# Approximate values from a learned model for materials that may not exist (not first-principles results)

Ca0.5Pb0.5SnO3/BaTi0.25Ge0.75O3 on LSAT(001)
functional: an ML model of a dielectric-dependent hybrid + SOC
remark: this method failed a lab check
hole barrier from the first layer into the second: 0.91 eV